Calculated results with some random noise added

formula, case, theory, remark, result
α-Al2O3, Hf on Al's site next to Y on Al's site, approximate HSE06, some electrons of Hf_Al–Y_Al(-2) may be the host's own; some electrons of Hf_Al(-2) may be the host's own, binding energy (positive if they attract) (Hf_Al(-2) + Y_Al(0) → Hf_Al–Y_Al(-2)) 0.84 eV
monoclinic HfO2, C_O-C_O pair, approximate HSE06, a level of C_O–C_O may be missing, energy of the -2/-4 transition above the valence band top 4.74 eV